ML-HSE06 predicts that MgMn2Rh2O8 (Imm2) has an electronic permittivity of 6.15.
ML-r²SCAN+rVV10 gives a (11-2)-oriented surface of Sc6 Se5 Te1 (C2/m, monoclinic) a surface energy of 0.63 J/m².